Estimates, from a fitted model

Slide 4: In$_{6}$Sb at a glance
ML-estimated microhardness: 0.79 GPa
Slide 4: TiV$_{2}$ at a glance
ML-estimated microhardness: 4.2 GPa
Slide 4: GaCo$_{5}$B$_{2}$ at a glance
ML-estimated microhardness: 14 GPa